formula & theory & remark & Young's modulus (Y) [GPa] \\
\hline
melt-quenched amorphous Hf-Sr-Zr-O (cation ratio Hf:Sr:Zr = 71:17:12) & ML-r2SCAN+rVV10 & a learned potential made the glass & 124 \\